Rough figures, taken from calculations and perturbed at random.

System: Ru dissolved in Pd at 800 K; functional: approximate r2SCAN meta-GGA; segregation energy at the deepest site: -0.6 eV.
For Cl_i at the Ge/Si(110) heterointerface (1.59×10¹⁴ cm⁻²) (remark: another sort of site lies lower), we find the approximate r2SCAN meta-GGA segregation energy (from the interior of Ge) to be 0.00 eV.
With exchange and correlation described by approximate HSE06 hybrid DFT, the transition level above valence band (+2/+1) for a defect pair of a vacancy on the Ge sublattice and F at the O position in rutile germanium dioxide (remark: F_O–v_Ge(+2) can rearrange into a lower defect; the host may rearrange around F_O–v_Ge(+2); a lower state of F_O–v_Ge(+2) may be missing; F_O–v_Ge(+1) can rearrange into a lower defect; the host may rearrange around F_O–v_Ge(+1); F_O–v_Ge can rearrange into a lower defect) is about 0.98 eV.
Result for a defect pair of a H interstitial and In at the Ga position in wurtzite gallium nitride (P6$_{3}$mc, #186), approximate HSE06 hybrid DFT level, binding energy (positive if they attract) (between neutral defects): about 0.0 eV.
The approximate r²SCAN+rVV10 with HSE06 band edges functional places the valence offset (film less substrate) for rhombohedral Ga$_{2}$O$_{3}$(10$\bar{1}$1) grown on tetragonal Na$_{2}$HgO$_{2}$(001) at about -2.28 eV.
The electron barrier obtained with approximate r²SCAN+rVV10 with HSE06 band edges for a B2 VTc(111) contact to orthorhombic GeS(100) (remark: this method failed a lab check: a barrier's change between two metals on one substrate) is 0.7 eV.
The approximate r²SCAN+rVV10 result for the work of separation of bcc Na(100) grown on cubic SrPd$_{2}$(100) is about 1.64 J/m².
The approximate r2SCAN meta-GGA lowest energy found relative to the nearest pair (charge -1, 4.47 Å apart) for a defect pair of Ta at the Hf position and C at the O position in polar orthorhombic hafnium oxide (Pca2$_{1}$, #29) is about 1.04 eV.
We consider Cl migration by the interstitial mechanism in ZrO2 (P42/nmc, tetragonal, charge +1) (remark: r2SCAN's barrier changed by -1.27 eV from the smaller supercell to the larger, so it may not be converged in the cell's size; With this defect the whole of the smaller supercell can distort from the tetragonal structure, and fall in r2SCAN by 1.2 eV), for which the approximate r2SCAN meta-GGA upper bound on the migration barrier (in all three dimensions) is 1.85 eV.
In the case of tetragonal MgF$_{2}$(100) grown on orthorhombic LaGaO$_{3}$(100), the conduction offset (film less substrate) from approximate r²SCAN+rVV10 with HSE06 band edges is about 1.6 eV.
Density functional theory with approximate r²SCAN with HSE06 band edges puts the hole barrier for the interface between Sc$_{5}$Sn$_{3}$ and Ge(001) (remark: this method failed its lab check) at about 0.8 eV.
Using approximate r2SCAN meta-GGA, we find that the segregation energy (from the interior of Si) for tellurium substituted for germanium or silicon at the interface of Ge grown on Si(001) (0.84×10¹⁴ cm⁻²) is 0.08 eV.
With the approximate HSE06 hybrid DFT functional, the binding energy (positive if they attract) (between neutral defects) for a defect pair of Mo at the In position and Ga at the In position in c-indium oxide works out to about -0.26 eV.
